RaMgSiS₄ (space group P2₁/m) / ML-r2SCAN + SOC / spin-splitting parameter α of the conduction band: 0.0000 eV Å